Predictions of a model fitted to DFT for possibly hypothetical materials:

With ML-DFT-r2SCAN, we obtain for hafnium oxide with a crystalline Ru3Tc overlayer, interfacial oxygen 7 nm⁻² (remark: a learned potential made the glass; this method failed a lab check) an effective work function of 5.27 eV.

With ML-r2SCAN+rVV10, we obtain for a film of Bi2GeO5 (110) (Cmc21) on copper indium sulfide (110) (I-42d) (remark: this method failed a lab check) a work of separation of 0.97 J/m².